# ML estimates for possibly hypothetical materials

We ran ML-HSE06 on a Mo-on-Sb substitution (Mo(Sb)) in trigonal SrNbSbO₆ (P-31c) (remark: further charges may be stable) and found that its transition level below conduction band (+1/0) is 1.51 eV.
When a Mo-on-Ca substitution (Mo(Ca)) in cubic CaF₂ (Fm-3m) is calculated with ML-HSE06 (remark: further charges may be stable), the transition level below conduction band (+1/0) is 3.45 eV.
We ran ML-r²SCAN with HSE06 band edges on a vacant O site (Va(O)) in monoclinic Ba₂Co₄HgSb₂O₁₄ (C2/m) (remark: further charges may be stable) and found that its transition level below conduction band (+1/0) is 1.26 eV.
We ran ML-r²SCAN with HSE06 band edges on O on Be's site in K4BeO3 (P-1) (remark: further charges may be stable) and found that its transition level below conduction band (+1/0) is 2.99 eV.